Properties predicted by machine learning for known or invented materials:

Task: estimate the ML-r²SCAN result for Cl1 O6 Rb1 Ti1 (No. 149).
Answer: conduction-band effective mass parallel to the ab plane 1.15 m_e

Q: What does ML-r²SCAN give for At1 Ga1 O6 Ra1 (No. 149)?
A: The conduction-band effective mass parallel to the ab plane is 0.54 m_e.

Q: What does ML-r²SCAN give for Ag1 Al1 Ca1 F6 (No. 163)?
A: The conduction-band effective mass parallel to the ab plane is 0.61 m_e.

Task: estimate the ML-r2SCAN+rVV10 result for Cs2CaZnAs2 (P-4m2).
Answer: conduction-band effective mass parallel to the ab plane 0.187 m_e

Task: estimate the ML-r²SCAN result for Ag1 As2 Cu1 Se4 (No. 82).
Answer: conduction-band effective mass parallel to the ab plane 0.34 m_e

Task: estimate the ML-r²SCAN result for Sr4Sn3O10 (I4/mmm).
Answer: conduction-band effective mass parallel to the ab plane 0.284 m_e

Q: What does ML-r2SCAN+rVV10 give for Cd1 Ge1 I6 Li2 (No. 146)?
A: The conduction-band effective mass parallel to the ab plane is 0.73 m_e.

Task: estimate the ML-r²SCAN result for As2 K1 O8 Ta1 (No. 147).
Answer: conduction-band effective mass parallel to the ab plane 1.00 m_e

Q: What does ML-r²SCAN give for Al1 Cr1 N2 (No. 147)?
A: The conduction-band effective mass parallel to the ab plane is 2.31 m_e.

Task: estimate the ML-r²SCAN result for Ga4 N5 Y1 (No. 79).
Answer: conduction-band effective mass parallel to the ab plane 0.212 m_e

Task: estimate the ML-r2SCAN+rVV10 result for Al2 As2 O1 Rb2 (No. 139).
Answer: conduction-band effective mass parallel to the ab plane 0.237 m_e

Q: What does ML-r2SCAN+rVV10 give for Br6 K1 Rb1 Sn2 (No. 146)?
A: The conduction-band effective mass parallel to the ab plane is 1.02 m_e.

Q: What does ML-r²SCAN give for Mn1 Na1 O6 Pu1 (No. 149)?
A: The conduction-band effective mass parallel to the ab plane is 5.0 m_e.

Q: What does ML-r²SCAN give for Au2 H9 K3 (No. 194)?
A: The conduction-band effective mass parallel to the ab plane is 0.83 m_e.

Task: estimate the ML-r²SCAN result for As6 Ba1 O24 Ti4 (No. 148).
Answer: conduction-band effective mass parallel to the ab plane 13.2 m_e

Q: What does ML-r2SCAN+U give for Ni2 O6 Sn1 Zr1 (No. 146)?
A: The conduction-band effective mass parallel to the ab plane is 0.52 m_e.

Q: What does ML-r2SCAN+rVV10 give for As1 Cd1 K5 P2 Rb2 (No. 166)?
A: The conduction-band effective mass parallel to the ab plane is 0.29 m_e.

Q: What does ML-r2SCAN+rVV10 give for Gd2SiAt2 (I41)?
A: The conduction-band effective mass parallel to the ab plane is 0.33 m_e.

Task: estimate the ML-r2SCAN+rVV10 result for Ca1 Mg1 Te2 (No. 115).
Answer: conduction-band effective mass parallel to the ab plane 0.41 m_e

Q: What does ML-r²SCAN give for Cr2 Cs1 O8 Pd1 (No. 147)?
A: The conduction-band effective mass parallel to the ab plane is 3.6 m_e.

Q: What does ML-r2SCAN+rVV10 give for Cl6 Hg3 O2 Pb1 (No. 164)?
A: The conduction-band effective mass parallel to the ab plane is 0.44 m_e.

Task: estimate the ML-r2SCAN+U result for Cr2 O6 Pt1 Ti1 (No. 146).
Answer: conduction-band effective mass parallel to the ab plane 3.7 m_e

Q: What does ML-r²SCAN give for Ba4Nb2WO12 (R3m)?
A: The conduction-band effective mass parallel to the ab plane is 0.98 m_e.

Task: estimate the ML-r²SCAN result for Ag1 O6 Ta1 W1 (No. 163).
Answer: conduction-band effective mass parallel to the ab plane 1.39 m_e

Task: estimate the ML-r²SCAN result for F3 Sc1 (No. 182).
Answer: conduction-band effective mass parallel to the ab plane 8.3 m_e

Task: estimate the ML-r2SCAN+U+rVV10 result for Mn1 O8 W2 (No. 147).
Answer: conduction-band effective mass parallel to the ab plane 4.2 m_e

Q: What does ML-r²SCAN give for LaPdCrO6 (P-31c)?
A: The conduction-band effective mass parallel to the ab plane is 4.3 m_e.

Task: estimate the ML-r²SCAN result for Eu1 F12 Y3 (No. 165).
Answer: conduction-band effective mass parallel to the ab plane 41 m_e

Task: estimate the ML-r2SCAN+rVV10 result for Ce2H2ICl3 (P3m1).
Answer: conduction-band effective mass parallel to the ab plane 28.3 m_e

Task: estimate the ML-r²SCAN result for Ca1 F6 Re1 (No. 148).
Answer: conduction-band effective mass parallel to the ab plane 20.0 m_e

Q: What does ML-r²SCAN give for RbLi3(NO3)4 (P-42m)?
A: The conduction-band effective mass parallel to the ab plane is 2.52 m_e.

Q: What does ML-r2SCAN+rVV10 give for Tl3H2Br (P-3m1)?
A: The conduction-band effective mass parallel to the ab plane is 0.30 m_e.